Machine-learning estimates, not calculations

* P63/mmc Ru(10-11) on P-6m2 MoP(10-11): estimated r2SCAN+rVV10 work of separation 4.9 J/m²
* Im-3m Ta(110) on Fm-3m InTe(111): estimated r2SCAN+rVV10 work of separation 2.4 J/m²
* hexagonal V2AlC(0001)/orthorhombic TiGe2(111) interface: estimated r2SCAN+rVV10 work of separation 3.9 J/m²
* B2 NdCd(110)/orthorhombic RuSb2(110) interface: estimated r2SCAN+rVV10 (remark: this method failed a lab check: work of separation) work of separation 1.9 J/m²